# Estimates from a network trained on simulations (not simulated directly)

Mg2SnGeAs4 (I-4), temp. 300 K | ML-r²SCAN+rVV10 | median speed (heat carriers) 2.30 km/s